Surrogate-model predictions

| Compound | Symmetry | System | Theory | Result |
|---|---|---|---|---|
| alpha-quartz SiO<sub>2</sub> | P3<sub>2</sub>21, No. 154 | carbon–carbon defect pair (C<sub>Si</sub>–C<sub>i</sub>) | surrogate hybrid DFT (HSE06) | binding energy (positive if they attract) (Fermi level at mid-gap) 2.35 eV |
| c-BN | - | zirconium–lithium defect pair (Zr<sub>B</sub>–Li<sub>i</sub>) | ML-hybrid DFT (HSE06) | binding energy (positive if they attract) (Fermi level at the valence band's top) -0.17 eV |
| periclase (MgO) | - | scandium–chromium defect pair (Sc<sub>Mg</sub>–Cr<sub>i</sub>) | estimated hybrid DFT (HSE06) | binding energy (positive if they attract) (Fermi level at the conduction band's bottom) 0.91 eV |
| Si-I | - | beryllium–manganese defect pair (Be<sub>i</sub>–Mn<sub>i</sub>) | surrogate hybrid DFT (HSE06) | binding energy (positive if they attract) (Fermi level at the conduction band's bottom) 0.99 eV |
| zinc-blende GaP | - | magnesium–manganese defect pair (MgGa–MnGa) | estimated hybrid DFT (HSE06) | binding energy (positive if they attract) (Mg_Ga(-1) + Mn_Ga(-1) → Mg_Ga–Mn_Ga(-2)) -0.3 eV |
| α-Al2O3 | R-3c | Nb on Al's site next to interstitial N | estimated hybrid DFT (HSE06) | binding energy (positive if they attract) (Nb_Al(+2) + N_i(0) → Nb_Al–N_i(+2)) 0.56 eV |
| monoclinic HfO2 | P21/c | Nb on Hf's site next to W on Hf's site | ML-estimated hybrid DFT (HSE06) | binding energy (positive if they attract) (Fermi level at mid-gap) -0.11 eV |
| 4H-SiC | - | oxygen–copper defect pair (O<sub>C</sub>–Cu<sub>i</sub>) | estimated hybrid DFT (HSE06) | binding energy (positive if they attract) (O_C(0) + Cu_i(0) → O_C–Cu_i(0)) 1.71 eV |
| 2H-MoS2 | P63/mmc | Na on Mo's site next to O on S's site | ML-estimated hybrid DFT (HSE06) | binding energy (positive if they attract) (Na_Mo(-3) + O_S(0) → Na_Mo–O_S(-3)) 0.76 eV |
| InGaZnO4 | P2/m | Sn on Zn's site next to a vacancy of In, an ordered alloy | ML-estimated hybrid DFT (HSE06) | binding energy (positive if they attract) (Sn_Zn(+2) + v_In(0) → Sn_Zn–v_In(+2)) 0.38 eV |
| zircon (ZrSiO<sub>4</sub>) | - | calcium–yttrium defect pair (CaSi–YZr) | estimated hybrid DFT (HSE06) | binding energy (positive if they attract) (between neutral defects) 1.05 eV |
| zinc-blende GaAs | F-43m, No. 216 | titanium–zirconium defect pair (TiGa–ZrGa) | ML-predicted hybrid DFT (HSE06) | binding energy (positive if they attract) (Ti_Ga(+1) + Zr_Ga(+1) → Ti_Ga–Zr_Ga(+2)) -0.23 eV |